Machine-learning estimates, not calculations

Compound & Functional & Remark & Result \\
\hline
neodymium antimonide (100) (Fm-3m)/NdSF(001) (P4/nmm) & ML-r2SCAN+rVV10 & this method failed a lab check: work of separation & interface separation energy 0.63 J/m2 \\
LaMg$_3$(100) (Fm-3m)/scandium diboride (11-20) (P6/mmm) & ML-r2SCAN+rVV10 & - & interface separation energy 2.86 J/m2 \\
Im-3m Na(100) on Pm-3m SrZrO3(110) & ML-r2SCAN+rVV10 & this method failed a lab check: work of separation & interface separation energy 0.53 J/m2 \\
vanadium aluminum carbide (0001) (P6$_3$/mmc)/potassium lanthanum sulfide (10-11) (R-3m) & ML-r2SCAN+rVV10 & this method failed a lab check: work of separation & interface separation energy 1.71 J/m2 \\
platinum(111) (Fm-3m)/Sr$_3$SiO(010) (Pnma) & ML-r2SCAN+rVV10 & this method failed a lab check: work of separation & interface separation energy 2.13 J/m2 \\
Fd-3m ZrW2(110) on P-421c Pd4Se(100) & ML-r2SCAN+rVV10 & - & interface separation energy 5.25 J/m2 \\
MgPSe$_3$(0001) (R-3)/silicon carbide (111)B (F-43m) & ML-r2SCAN+rVV10 & - & interface separation energy 0.66 J/m2 \\
cobalt(111) (Fm-3m)/LuPd(110) (Pm-3m) & ML-r2SCAN+rVV10 & - & interface separation energy 3.12 J/m2 \\
MgBe$_2$N$_2$(0001) (P-3m1)/tin diselenide (0001) (P-3m1) & ML-r2SCAN+rVV10 & - & interface separation energy 0.33 J/m2 \\
S-terminated 211 MAX-type Ti$_2$SC(0001) with a CuPd(110) overlayer & ML-r2SCAN+rVV10 & this method has passed no lab check, and failed one on pairs that react & work of interfacial separation per unit area 1.92 J/m2 \\
cobalt disilicide (110) (Fm-3m)/titanium(10-11) (P6$_3$/mmc) & ML-r2SCAN+rVV10 & - & interface separation energy 4.67 J/m2 \\
Co$_2$MnSi(111) (Fm-3m)/trititanium aluminide (0001) (P6$_3$/mmc) & ML-r2SCAN+rVV10 & - & interface separation energy 4.65 J/m2 \\